Machine-learning estimates, not calculations

Q: What does ML-predicted HSE06 give for Sn occupying one Al site next to a vacancy on the N sublattice in wurtzite AlN (remark: shallow levels aren't counted)?
A: The (0/-1) level measured from the valence band maximum is 4.55 eV.

Q: What does surrogate HSE06 give for interstitial Ni next to interstitial O in 2H-MoS2 (P63/mmc) (remark: shallow levels aren't counted)?
A: The (+1/0) level measured from the valence band maximum is 0.7 eV.

Task: estimate the ML-predicted HSE06 result for Mn replacing a Sn atom beside substitutional Ag on the Sn sublattice in rutile SnO2 (remark: shallow levels aren't counted).
Answer: transition level above valence band (0/-1) 1.24 eV

Task: estimate the ML-HSE06 result for one Fe atom in place of a host In atom as a nearest neighbour of one O atom in place of a host In atom in bixbyite In2O3 (remark: shallow levels aren't counted).
Answer: thermodynamic charge transition level (+2/+1) from the valence band 0.92 eV

Task: estimate the ML-predicted HSE06 result for the Ti monovacancy next to the Mn_Ti substitutional defect in anatase TiO2 (I41/amd) (remark: shallow levels aren't counted).
Answer: (+1/0) level measured from the valence band maximum 1.41 eV

Q: What does surrogate HSE06 give for interstitial Cu next to interstitial Fe in monoclinic ZrO2 (remark: shallow levels aren't counted)?
A: The ε(+2/+1) above the valence band maximum is 3.39 eV.

Q: What does estimated HSE06 give for a beryllium atom occupying a silicon site paired with a Pt_C substitution in 4H-SiC (remark: shallow levels aren't counted)?
A: The 0/-1 level relative to the VBM is 1.87 eV.

Q: What does surrogate HSE06 give for a cobalt atom at an interstitial site beside a Te_Si substitution in diamond cubic Si (Fd-3m) (remark: shallow levels aren't counted)?
A: The thermodynamic charge transition level (+2/+1) from the valence band is 0.33 eV.